Estimated by a model fitted to DFT

Q: What does surrogate HSE06 give for Li on Ga's site next to O on As's site in zinc-blende GaAs (F-43m)?
A: The binding energy of the neutral pair is 2.47 eV.

Task: estimate the surrogate HSE06 result for the Be_Zr substitutional defect directly beside Y on the Zr sublattice in zircon, ZrSiO4.
Answer: binding energy for Be_Zr(-2) + Y_Zr(-1) → Be_Zr–Y_Zr(-3) -0.37 eV

Task: estimate the surrogate r2SCAN result for interstitial Ru in the +2 charge state in ZrO2 (P42/nmc) (tetragonal).
Answer: kinetic barrier to long-range diffusion 2.67 eV

Q: What does surrogate r2SCAN give for diffusion of interstitial vanadium in 3C-SiC (#216) (charge state +1)?
A: The migration barrier is 2.79 eV.

Task: estimate the surrogate HSE06 result for Mo on the In sublattice next to a single Ta atom replacing In in bixbyite In2O3 (Ia-3).
Answer: charge-conserving binding energy for Mo_In(+2) + Ta_In(+2) → Mo_In–Ta_In(+4) -1.23 eV

Q: What does ML-predicted HSE06 give for La substituting for Hf as a nearest neighbour of one Fe atom in place of a host Hf atom in polar orthorhombic HfO2?
A: The binding energy, neutral complex from neutral partners is 0.72 eV.

Q: What does ML-predicted HSE06 give for the 1NN complex of Cu at an interstitial site with a single P atom replacing O in alpha-Al2O3 (R-3c)?
A: The fixed-charge binding energy for P_O(+3) + Cu_i(+2) → P_O–Cu_i(+5) is -1.38 eV.

Task: estimate the ML-estimated HSE06 result for the 1NN complex of K at an interstitial site with the Na-on-Ga substitution in wurtzite GaN (P63mc).
Answer: binding energy evaluated at the conduction band's bottom 1.34 eV

Task: estimate the estimated HSE06 result for In replacing a W atom next to Re in place of one W atom in 2H-WSe2 (P63/mmc).
Answer: binding energy (Fermi level at the valence band's top) 0.28 eV

Q: What does ML-predicted HSE06 give for C on O's site next to interstitial Na in β-Ga2O3 (C2/m)?
A: The energy released by the reaction C_O(-2) + Na_i(+1) → C_O–Na_i(-1) is 1.07 eV.

Task: estimate the surrogate HSE06 result for substitutional Cl on the S site and Mg at a site normally held by Mo side by side in 2H-MoS2 (P63/mmc).
Answer: energy lowering upon pairing, Cl_S(0) + Mg_Mo(-2) → Cl_S–Mg_Mo(-2) 1.68 eV

Task: estimate the ML-HSE06 result for a F_i interstitial beside Ag in place of one Si atom in Si-I (remark: shallow levels aren't counted).
Answer: 0/-1 transition level relative to the CBM (downward) 0.3 eV

Q: What does ML-estimated HSE06 give for Ti substituting for Zr next to W on the Hf site in Hf0.5Zr0.5O2 in hafnia's polar orthorhombic form, with Hf and Zr in alternate (001) planes?
A: The defect-pair binding energy for Ti_Zr(0) + W_Hf(0) → Ti_Zr–W_Hf(0) is 0.13 eV.

Task: estimate the ML-estimated HSE06 result for a nearest-neighbor pair of interstitial N and Be at an Al site in wurtzite AlN.
Answer: binding energy for all-neutral constituents 2.89 eV

Q: What does ML-HSE06 give for Fe on Si's site next to interstitial K in low quartz (SiO2)?
A: The binding energy when E_F lies at mid-gap is 1.28 eV.

Q: What does estimated HSE06 give for Be on the C site paired with substitutional Zn on the C sublattice in C (Fd-3m)?
A: The binding energy of the -1 complex is 4.28 eV.